Neural-network predictions for real and hypothetical materials (not simulated directly)

Li2Br3 (space group C2/m) by ML-HSE -> predicted electronic band gap 2.75 eV
Zr4PdBi2 intermetallic (space group I4/mcm, No. 140) by ML-r²SCAN -> Drude plasma frequency 2.15 eV
PbO (lead oxide) (space group P4/nmm, No. 129), Sn at the Pb position, in the growth limit that most favours this defect by ML-r2SCAN+rVV10 with HSE06 band edges (remark: further charges may be stable) -> defect formation energy at mid-gap 0.52 eV
Ta3GaC (tantalum gallium carbide) (space group Cmcm, No. 63), (130) slab by ML-RPBE -> E_ads(O) from RPBE -2.04 eV
MgNiZrO4 (magnesium nickel zirconium oxide) (space group P1, No. 1) by ML-r2SCAN+U -> mh* 6.4 m_0
Ga8Te14Se3S3 (space group P2/m, No. 10) by ML-r2SCAN+rVV10 -> bulk modulus 21.6 GPa
Fr2AgVSe4 (francium silver vanadium selenide) (space group Fddd, No. 70) by ML-r2SCAN+rVV10 -> shear modulus 6.7 GPa
interface between crystalline Zr3TiN4 and a-Al2O3 by ML-r²SCAN (remark: a learned potential made the glass; this method failed a lab check) -> effective workfunction Φ_eff 3.13 eV